Properties predicted by machine learning for possibly hypothetical materials (not first-principles results)

Ba7H8Si3 in P212121 by ML-r2SCAN+rVV10 → electron effective mass m<sub>e</sub>* along the c direction 1.69 m₀
Sr3W2S9 in R-3c by ML-r²SCAN → electron effective mass m<sub>e</sub>* along the c direction 1.95 m₀
Li<sub>10</sub>HfSiP<sub>6</sub> in P-1 by ML-r²SCAN → electron effective mass m<sub>e</sub>* along the c direction 0.70 m₀
Na<sub>4</sub>AlGa<sub>3</sub>Te<sub>8</sub> in C2/c by ML-r²SCAN → electron effective mass m<sub>e</sub>* along the c direction 0.49 m₀